Estimates, from a fitted model

ML-estimated incompressibility [GPa]
Mn0.37Fe0.63O: 140
Cl6 Cs3 Eu1: 14.7
Ba3 O2: 28.2
Ir2 O1 V4 (Fd-3m): 269
Bi1 La1 O3: 74
Mg0.21Fe0.79O: 153
Nb1 Sn1 V1: 152
WO: 268
Ni2Mo3C0.9N0.1: 321
Dy2 O7 Pt2: 217
Ir1 Ni1 Zr2: 160
Mg0.75Co0.25I2O6: 33.4
TaC0.9642N0.0298: 348
Pm-3m Sc1.5Zr0.3F2.5: 89
Bi0.35As1.65S3: 22.7
Nb1 O7 Pr3: 120
Cl2 Ge1: 19.2
Ba1 Ga1 O6 Sm2: 138
Hf1 Pd1 Ti1 Zr1: 121
Fe2S3: 62
La0.98Fe0.75Co0.25O3: 161
S7 Sm5: 87
Rb4Ge24: 53
Cr1 H2 O4: 21.0